Pa(110)/CoSi2(111) interface by ML-r²SCAN+rVV10 (remark: this method failed a lab check) => work of separation W_sep 3.65 J/m²